rhombohedral Mg7Ti7InN15 (R-3m) by ML-r2SCAN meta-GGA => effective mass of holes in the a–b plane 0.5 mₑ
Sr3CoN3 (P63/m) by ML-r2SCAN meta-GGA => effective mass of holes in the a–b plane 6 mₑ